Estimates, from a fitted model

# ML-estimated elastic constant C12 [GPa]; ML-estimated energy of formation [eV/atom]
Pt₂Sm₂O₅ is 125, -2.36
Ni₁.₈Zn₀.₂GeO₄ is 148, -1.65
OsSn₂Mn₆ is 74, -0.05
TiSi0.096Ge0.864 is 82, -0.71
Ge₀.₀₆Si₁.₉₄V is 52, -0.38
Ni₁₃Ce₃₃Ge₃₄Te₁₈ is 44.0, -1.04
Cd0.75Be2.25N2 is 91, -0.79
cubic Co₀.₄₈Pt₃.₅₂ (Pm3̄m) is 224, -0.04